Properties predicted by machine learning for possibly hypothetical materials (not calculations):

ML-r2SCAN+U run on CaYNiF7 (space group Pmn21) finished: E_f = -3.70 eV/atom
ML-DFT-r2SCAN run on Fe₁₃BeCa₃Si₈B (space group P2/m) finished: predicted band-gap energy = 0.00 eV
ML-DFT-r2SCAN run on CaTi2O5 (space group Cmcm), Ti and Ca on each other's sites, charge: 0 finished: site-exchange energy for two neighboring atoms = 1.34 eV
ML-r2SCAN+rVV10 run on amorphous In₂₈Mg₂₆Sb₄₆ (at.%) (remark: a learned potential made the glass) finished: mass density = 5.50 g/cm³
ML-DFT-r2SCAN run on amorphous (SiO₂)₀.₆₇₅(Y₂O₃)₀.₂₁₂(Al₂O₃)₀.₁₁₃ (remark: a learned potential made the glass) finished: predicted bandgap energy with band tails included = 4.66 eV
ML-GW (G₀W₀@r2SCAN) run on Ca9Ni2Zn4O14 (space group C2/m) finished: predicted band-gap energy = 2.09 eV
ML-r2SCAN+rVV10 run on PdTiTe2 (space group Pmna) finished: E_f = -0.66 eV/atom
ML-DFT-r2SCAN run on Re (space group P6₃/mmc), dilute Fe solute finished: E_sol relative to the pure solute element = 0.32 eV